Surrogate-model predictions

According to estimated r2SCAN+rVV10, the Fm-3m InTe (100)/Pmn21 AgCd2GaS4 (100) interface (remark: this method failed a lab check: work of separation) has a work of separation per unit area of 0.52 J/m^2.